These calculated values have been blurred a little, so none is exact

crystal, space group, case, method, remark, result
monoclinic Ga2O3, -, In on Ga's site next to interstitial Ga, approximate HSE06, -, binding energy (positive if they attract) (between neutral defects) 0.5 eV
"Hf0.5Zr0.5O2 in hafnia's polar orthorhombic form, with Hf and Zr in alternate (001) planes", -, nearest-neighbour configuration of the V_Hf defect and substitutional Ta on the Hf site, approximate HSE06, Ta_Hf–v_Hf(-5) may not be converged; some electrons of Ta_Hf(-4) may be the host's own; v_Hf can rearrange into a lower defect, binding energy for E_F pinned at the conduction band's bottom -1.25 eV
4H-SiC, -, one O atom in an interstitial position and substitutional Ge on the Si site side by side, approximate HSE06, -, binding energy for all-neutral constituents 0.19 eV
monoclinic HfO2, -, nearest-neighbour configuration of the N_O substitutional defect and a single Cu interstitial, approximate HSE06, N_O–Cu_i(+5) may not be converged; the host may rearrange around N_O(+3), binding energy (positive if they attract) (N_O(+3) + Cu_i(+2) → N_O–Cu_i(+5)) -1.14 eV
monoclinic ZrO2, -, substitutional Mg on the Zr site adjacent to one Hf atom in place of a host Zr atom, approximate HSE06, -, charge-conserving binding energy for Hf_Zr(0) + Mg_Zr(-2) → Hf_Zr–Mg_Zr(-2) 0.2 eV
α-Al2O3, R-3c, first-neighbour pair formed by F substituting for O and Zr substituting for Al, approximate HSE06, -, energy gain upon F_O(+1) + Zr_Al(-1) → F_O–Zr_Al(0) 0.98 eV
MgO, Fm-3m, Na on Mg's site next to a vacancy of Mg, approximate HSE06, -, binding energy with the Fermi level at mid-gap -0.87 eV
α-GaN, -, "nearest-neighbor pair of an extra, interstitial nitrogen atom and substitutional manganese on the gallium sublattice", approximate HSE06, -, fixed-charge binding energy for Mn_Ga(-1) + N_i(+1) → Mn_Ga–N_i(0) 1.66 eV
diamond cubic Si, Fd-3m, As in place of one Si atom paired with substitutional As on the Si sublattice, approximate HSE06, -, binding energy (positive if they attract) (Fermi level at the conduction band's bottom) 0.23 eV
bixbyite Y2O3, -, Si on Y's site next to interstitial H, approximate HSE06, Si_Y–H_i(-2) has rearranged away from the named sites; some electrons of Si_Y(-2) may be the host's own, binding energy for E_F pinned at the conduction band's bottom -0.42 eV
zinc-blende ZnTe, -, Al substituting for Zn next to Cl substituting for Te, approximate HSE06, Al_Zn–Cl_Te(-2) can rearrange into a lower defect; the host may rearrange around Al_Zn–Cl_Te(-2); Al_Zn–Cl_Te can rearrange into a lower defect; the host may rearrange around Cl_Te(-1), binding energy for E_F pinned at the conduction band's bottom 0.77 eV
wurtzite AlN, -, substitutional Hf on the Al site adjacent to N at an interstitial site, approximate HSE06, -, binding energy for Hf_Al(+1) + N_i(-1) → Hf_Al–N_i(0) 1.67 eV
zinc-blende BAs, -, Be_B-Be_B complex, approximate HSE06, -, energy gain upon Be_B(-1) + Be_B(-1) + 2 h⁺ → Be_B–Be_B(0) 0.2 eV
bixbyite In2O3, -, interstitial H atom adjacent to Ti substituting for In, approximate HSE06, -, association energy for Ti_In(+1) + H_i(+1) → Ti_In–H_i(+2) -0.04 eV
cubic CaF2, -, 1NN complex of a vacancy on the Ca sublattice with interstitial F, approximate HSE06, v_Ca–F_i(-3) may not be converged, equilibrium binding energy at mid-gap -0.79 eV
α-quartz SiO2, -, F in place of one O atom paired with Ge in place of one Si atom, approximate HSE06, -, binding energy (positive if they attract) (F_O(-1) + Ge_Si(0) → F_O–Ge_Si(-1)) 1.43 eV